Estimates for ideal, clean interfaces

Fm-3m ZrO2(111) on R-3m GaGeTe(0001) was studied in ML-estimated r2SCAN+rVV10, where its interfacial work of separation equals 0.27 J m-2.
Within ML-estimated r2SCAN+rVV10, Pa-3 MgTe2(110) on Pnma P2O5(100) is found to have an interfacial work of separation of 0.57 J m-2.
a Fm-3m Tl2PtCl6(110)/Pn-3m Ag2O(110) junction was studied in ML-estimated r2SCAN+rVV10, where its interfacial work of separation equals 0.71 J m-2.
W(110) bonded to Si-terminated Mo5Si3(110) (W5Si3 type) was studied in ML-estimated r2SCAN+rVV10 (remark: this method has passed no lab check, and failed one on pairs that react), where its interfacial work of separation equals 4.3 J m-2.
Within ML-estimated r2SCAN+rVV10, a Fm-3m Rh(100)/P4/mbm V3B2(110) junction is found to have an interfacial work of separation of 6.37 J m-2.
Within ML-estimated r2SCAN+rVV10, Cc Ga2Se3(010) on F-43m ScPtSb(110) is found to have an interfacial work of separation of 1.15 J m-2.
a Pm-3m LaPd3(100)/Fd-3m Pd13Te3(100) junction was studied in ML-estimated r2SCAN+rVV10, where its interfacial work of separation equals 3 J m-2.
a Fd-3m MgCu2(111)/Fm-3m Ni(100) junction was studied in ML-estimated r2SCAN+rVV10, where its interfacial work of separation equals 3.68 J m-2.
an Im-3m Fe(100)/I4/mmm Rb2CaH4(001) junction was studied in ML-estimated r2SCAN+rVV10 (remark: this method failed a lab check: work of separation), where its interfacial work of separation equals 0.29 J m-2.
Within ML-estimated r2SCAN+rVV10, I4/mcm Ni2B(101) on P4/mbm Hf3Ge2(111) is found to have an interfacial work of separation of 4.31 J m-2.
Within ML-estimated r2SCAN+rVV10, a Fm-3m BaS(100)/I4/mcm SrS2(001) junction is found to have an interfacial work of separation of 0.4 J m-2.
Within ML-estimated r2SCAN+rVV10, a Pm-3n Nb3Au(110)/R-3m CdCN2(01-12) junction (remark: this method failed a lab check: work of separation) is found to have an interfacial work of separation of 2.47 J m-2.